Estimates for ideal, clean interfaces

At the surrogate r2SCAN+rVV10 level, orthorhombic FeP2(010) on a β-TeO3(0001) substrate shows a work of separation W_sep of 3.62 J/m².
According to surrogate r2SCAN+rVV10, TaN(11-20) [P-62m] on a tetragonal ZnF2(101) substrate (remark: this method failed a lab check: work of separation) has a work of separation W_sep of 1.52 J/m².
At the surrogate r2SCAN+rVV10 level, cubic CoGa(110) on a monoclinic TaSe3(001) substrate shows a work of separation W_sep of 1.14 J/m².
According to surrogate r2SCAN+rVV10, cubic CaO(100) on a tetragonal BaMoO4(001) substrate has a work of separation W_sep of 0.54 J/m².
At the surrogate r2SCAN+rVV10 level, tetragonal CoPt(101) on a tetragonal SrGa4(112) substrate shows a work of separation W_sep of 2.69 J/m².
According to surrogate r2SCAN+rVV10, Heusler Co2MnGe(110) on a Chevrel-phase Mo3Te4(01-12) substrate has a work of separation W_sep of 1.62 J/m².
According to surrogate r2SCAN+rVV10, tetragonal CdSnAs2(110) on a perovskite LaLuO3(100) substrate has a work of separation W_sep of 1.17 J/m².
At the surrogate r2SCAN+rVV10 level, cubic BaSe(100) on a cubic CdF2(111) substrate shows a work of separation W_sep of 0.59 J/m².
According to surrogate r2SCAN+rVV10, tetragonal Nb3B2(100) on a β′-NbRu(111) substrate has a work of separation W_sep of 5.34 J/m².
According to surrogate r2SCAN+rVV10, P-6m2 WC(10-10) on P6/mmm ThNi2(10-10) has a work of separation W_sep of 4.55 J/m².
At the surrogate r2SCAN+rVV10 level, bcc V(100) on a tetragonal FeF2(001) substrate (remark: this method failed a lab check: work of separation) shows a work of separation W_sep of 2.45 J/m².
At the surrogate r2SCAN+rVV10 level, I4/mcm CoSn2(100) on P63mc CdS(10-10) (remark: this method failed a lab check: work of separation) shows a work of separation W_sep of 0.67 J/m².
At the surrogate r2SCAN+rVV10 level, hexagonal Cd(0001) on a rosiaite-type PbSb2O6(11-20) substrate (remark: this method failed a lab check: work of separation) shows a work of separation W_sep of 1.05 J/m².
At the surrogate r2SCAN+rVV10 level, bcc Na(100) on a tetragonal V8N(110) substrate shows a work of separation W_sep of 1.24 J/m².
At the surrogate r2SCAN+rVV10 level, the O-terminated PtCoO2(0001) (delafossite structure)–Zr(0001) interface (remark: this method has passed no lab check, and failed one on pairs that react) shows a work of separation W_sep of 5.87 J/m².
According to surrogate r2SCAN+rVV10, P63/mmc Ta2GaC(0001) on R-3c Al2O3(0001) (remark: this method failed a lab check: work of separation) has a work of separation W_sep of 1.46 J/m².